A fitted model's guesses (not calculations)

ML-r²SCAN+rVV10 and r²SCAN run on cubic ordered ZnTe0.75Se0.25 (space group P-43m) finished: max. energy harvesting FoM = 0.0 GPa